{"compound": "La₄NSbSe₂", "space_group": "Cmcm", "method": "ML-r²SCAN+rVV10", "shear modulus μ [GPa]": 33.1}
{"compound": "Au(111) in contact with GeO₂(100) (rutile structure)", "method": "ML-r²SCAN+rVV10", "remark": "this method failed a lab check", "work of separation [J/m^2]": 0.44}
{"compound": "Ga₃₃.₇Mg₅.₃Al₂.₁O₅₈.₉ glass", "method": "ML-r²SCAN+rVV10", "remark": "a learned potential made the glass", "mass density (ρ) [g/cc]": 4.89}
{"compound": "Ba₃Ca₂O₁₇Sc₂Te₃", "space_group": "R3̄", "method": "ML-HSE06", "predicted energy gap [eV]": 5.04}